Rough figures, taken from calculations and perturbed at random.

For monolayer Sb2Te3 on Sb(01-12), the Wad (unrelaxed) expected from approximate r²SCAN+rVV10 is 0.67 J/m2.
For a-SiO2 with a CaIr metal gate (remark: a learned potential made the glass), the W_sep (unrelaxed) expected from approximate r2SCAN is about 1.70 J/m2.
In this work, the Wad (unrelaxed) for the NiSi2 (111)/single-layer GeS junction (remark: the sheet didn't stay whole) at the approximate r²SCAN+rVV10 level is 0.67 J/m2.
Evaluating the W_sep (unrelaxed) for crystalline Zr3HfN4 on amorphous HfSiO4 with 7 O/nm² between them (remark: a learned potential made the glass) with approximate r2SCAN gives about 2.85 J/m2.
At the approximate r2SCAN level, the W_sep (unrelaxed) for a-HfO2 with an In3Ru metal gate (remark: a learned potential made the glass) is about 0.27 J/m2.
